Estimates, from a fitted model

Columns: ML-estimated elastic constant C11 [GPa]; ML-estimated Debye temperature [kelvin]; ML-estimated volume modulus [GPa]
NbVIr is 384, 360, 262
Hf2Pt is 245, 230, 166
EuTi0.99Ta0.01O3 is 326, 540, 187
Mg0.8Zn0.2GeF6 is 57, 410, 23.9
Ta0.94P0.06N0.98 is 603, 460, 329
Fe12Pd is 211, 410, 155
Mg0.99Mn0.01H2O2 is 159, 580, 40.8
Nb0.8W0.2 is 274, 280, 193
Cr0.2Mo0.8 is 437, 460, 242
PrRh4P12 is 272, 500, 164
Fe2.47Ti0.53O4 is 243, 500, 163
KRbSbF7 is 38.1, 220, 21.2
RbBr0.3Cl0.7 is 35.0, 160, 16.2
Cu0.4Co2.6O4 is 281, 480, 200
CuSiH6 is 30.1, 340, 17.3
Rb0.9Ge0.1 is 5.4, 69, 3.54